Estimates, from a fitted model

For each compound: ML-estimated Young's modulus [gigapascals]; ML-estimated thermal conductivity [W m⁻¹ K⁻¹]; ML-estimated volume per atom [Å³]; ML-estimated bulk modulus [GPa]; ML-estimated hardness [HV]
CuRuP: 185, 11.8, 12.8, 173, 500
MoMnCu2O6: 72, 2.27, 12.9, 67, 490
MgZr: 80, 26.0, 23, 63, 140
Ho2LaSbO7: 212, 1.52, 13.7, 163, 1000
AuV2C: 215, 20.5, 12.3, 210, 622
NaPtNb3Se9: 49.8, 1.11, 23, 44.6, 270
Lu2VFe8Si2Ge4: 216, 2.58, 13.7, 166, 900
Mo5OGa2: 251, 14.8, 14.2, 230, 726
SnHf2Si: 172, 21.1, 19.5, 134, 605
Tb3TaHg8: 79, 14.5, 22, 83, 180
Ni0.08Ag0.92: 96, 187, 16.6, 108, 210
hexagonal SiC0.617N0.4B0.015 (#186): 351, 54, 10.8, 198, 2500
Ni3ScC: 177, 13.9, 11.4, 170, 709
Ni4TeO7: 207, 6.6, 10.1, 181, 800
Ba0.61K0.39Fe2As2: 86, 2.46, 21, 60, 420
Ti0.02V0.98C: 449, 37.8, 9.3, 280, 3200
Ti6AlSiN4: 312, 7.3, 11.6, 207, 410
Ti3Si0.7Ge0.3C2: 325, 34.0, 12.1, 176, 360
Fe0.22C0.78Si: 335, 25.1, 10.9, 178, 1800
FeCr2Sr8N8: 87, 2.03, 18.6, 73, 514
Co4LuB: 206, 21.4, 12.2, 177, 800
Ti0.55Ta0.4356Ba0.0044V0.01C: 510, 25.7, 10.7, 278, 3600
Dy3Ga3CuBr13: 23.5, 0.60, 31, 18.8, 110
GaCo2B2: 267, 20.0, 9.2, 199, 900
Mg3As0.2P0.8N: 171, 4.60, 14.9, 91, 772
MoYSr2O6: 164, 2.51, 13.9, 137, 900
cubic C3Hf2NTi2 (#225): 472, 32.1, 11.3, 252, 2900
Ti0.5V0.5C: 481, 31.9, 9.7, 260, 3300
Ru3Si: 313, 18.6, 13.1, 278, 800
Ge1.17Pd2.83: 126, 18.3, 14.7, 163, 450
Y2TeH2C2: 82, 3.73, 15.5, 61, 390
IrGe2: 114, 18.0, 16.7, 166, 637